Surrogate-model predictions

| crystal | functional | remark | work of separation [J/m²] |
|---|---|---|---|
| tetragonal TiAl(110) with a tetragonal ZrH2(112) overlayer | ML-r2SCAN+rVV10 | - | 2.38 |
| cubic CdTe(110) with a tetragonal Zr5Te4(100) overlayer | ML-r2SCAN+rVV10 | this method failed a lab check: work of separation | 0.33 |
| Cmce Ga(111) on P-6m2 MoP(10-11) | ML-r2SCAN+rVV10 | - | 2.98 |
| tetragonal PdHg(101) with a cubic TbZn(100) overlayer | ML-r2SCAN+rVV10 | - | 2.78 |
| trigonal SiO2(10-10) with a hexagonal Nb2AlC(10-10) overlayer | ML-r2SCAN+rVV10 | this method failed a lab check: work of separation | 1.95 |
| R-3m Bi4Se3(0001) on P63mc MoN(11-20) | ML-r2SCAN+rVV10 | - | 1.74 |
| monoclinic Pt5Se4(001) with a tetragonal HfH2(112) overlayer | ML-r2SCAN+rVV10 | - | 2.62 |
| tetragonal In(101) with a hexagonal SrAg5(0001) overlayer | ML-r2SCAN+rVV10 | - | 1.67 |
| A-type sesquioxide-type La2O3(0001) covered by Ca(111) | ML-r2SCAN+rVV10 | this method failed a lab check: a work of adhesion's change between two substrates | 1.14 |
| cubic ZrO2(111) with a monoclinic TaTe2(20-1) overlayer | ML-r2SCAN+rVV10 | this method failed a lab check: work of separation | 0.4 |
| cubic Rh(111) with a rhombohedral PtCoO2(0001) overlayer | ML-r2SCAN+rVV10 | - | 5.77 |
| Pa-3 PdAs2(111) on Fm-3m Ag(111) | ML-r2SCAN+rVV10 | - | 1.82 |
| orthorhombic WP2(010) with a tetragonal In(110) overlayer | ML-r2SCAN+rVV10 | - | 1.34 |
| trigonal La2O3(0001) with a cubic Pd(111) overlayer | ML-r2SCAN+rVV10 | this method failed a lab check: work of separation | 1.34 |
| tetragonal Sn(110) with a hexagonal MoP(10-11) overlayer | ML-r2SCAN+rVV10 | - | 2.66 |
| cubic SrTe(100) with a cubic SiGe(110) overlayer | ML-r2SCAN+rVV10 | - | 0.52 |
| wurtzite-type AlN(10−10) covered by TiAl(101) | ML-r2SCAN+rVV10 | this method failed its lab check | 2.96 |
| Fm-3m La(110) on P21/m MoTe2(001) | ML-r2SCAN+rVV10 | - | 1.63 |
| Immm K2PtS2(001) on Fm-3m Li2Se(110) | ML-r2SCAN+rVV10 | - | 0.46 |
| cubic Ti3AlC(100) with an orthorhombic TiB(001) overlayer | ML-r2SCAN+rVV10 | - | 6.08 |
| cubic RbCaF3(100) with an orthorhombic FeAl3Si2(100) overlayer | ML-r2SCAN+rVV10 | this method failed a lab check: work of separation | 0.65 |
| cubic GaSb(110) with a cubic SrSe(100) overlayer | ML-r2SCAN+rVV10 | - | 0.29 |
| rhombohedral MgTiO3(01-12) with an orthorhombic AlInN2(010) [wurtzite (10-10)] overlayer | ML-r2SCAN+rVV10 | - | 1.31 |
| hexagonal Mg(10-11) with an orthorhombic Ni2Si(001) overlayer | ML-r2SCAN+rVV10 | - | 3.14 |